Compound & Space group & Method & Shear modulus [GPa] \\
\hline
monoclinic La$_2$CuInAl$_6$ & C2/m, no. 12 & ML-r2SCAN & 45.7 \\